Approximate values from a learned model for materials that may not exist (not first-principles results)

When In6Pt3La (Pmmn) is calculated with ML-r²SCAN, the longitudinal sound speed is 3.71 km/s.
We ran ML-r²SCAN on Mg2CaBaGe2 (P-3m1) and found that its longitudinal sound speed is 4.60 km/s.
We ran ML-r²SCAN on Ag2Bi2Ba3 (C2/m) and found that its longitudinal sound speed is 2.76 km/s.
We ran ML-r²SCAN on Ti4ZnCo15Ni12Rh8 (Pmn21) and found that its longitudinal sound speed is 5.96 km/s.
When Y3Gd2Ca5Cl5O10 (P-1) is calculated with ML-r²SCAN, the longitudinal sound speed is 5.32 km/s.
When Ti4BAuCSe (P-6m2) is calculated with ML-r²SCAN, the longitudinal sound speed is 6.01 km/s.
When Nb3VRu (C2/m) is calculated with ML-r²SCAN, the longitudinal sound speed is 5.85 km/s.
When CeRbF4 (Pnma) is calculated with ML-r2SCAN+U, the longitudinal sound speed is 4.29 km/s.
When Ti4In2BIr (P-3m1) is calculated with ML-r²SCAN, the longitudinal sound speed is 5.28 km/s.
We ran ML-r²SCAN on BaAu2F12 (P-43m) and found that its longitudinal sound speed is 2.37 km/s.
When AcMn2O6 (C2/m) is calculated with ML-r2SCAN+U+rVV10, the longitudinal sound speed is 5.89 km/s.
We ran ML-r²SCAN on In6ScSr (P4/mmm) and found that its longitudinal sound speed is 3.46 km/s.